ML-r2SCAN+rVV10 gives a-(SiO2)0.693(K2O)0.209(Na2O)0.098 (remark: a learned potential made the glass) an E_form of -2.7 eV/atom.

ML-r2SCAN+rVV10 predicts that a-(Lu2O3)0.695(TiO2)0.305 (remark: a learned potential made the glass) has an E_form of -3.7 eV/atom.

ML-r2SCAN+rVV10 gives amorphous Sn59Ba19Al14Hf8 oxide (remark: a learned potential made the glass) an E_form of -2.3 eV/atom.

ML-r2SCAN+rVV10 predicts that a-Si0.82Ca0.13B0.05O0.738N0.738 (remark: a learned potential made the glass) has an E_form of -2.0 eV/atom.

ML-r2SCAN+rVV10 predicts that amorphous Ge15As16Sb19Te50 (remark: a learned potential made the glass) has an E_form of 0.1 eV/atom.

ML-r2SCAN+rVV10 predicts that a-Sb32Te11Se57 (at.%) (remark: a learned potential made the glass) has an E_form of -0.1 eV/atom.

ML-r2SCAN+rVV10 predicts that amorphous Si69Zn23Hf8 oxynitride with 45% N (remark: a learned potential made the glass) has an E_form of -1.9 eV/atom.

ML-r2SCAN+rVV10 predicts that amorphous Si76Ni14Hf10 oxynitride with 40% N (remark: a learned potential made the glass) has an E_form of -2.1 eV/atom.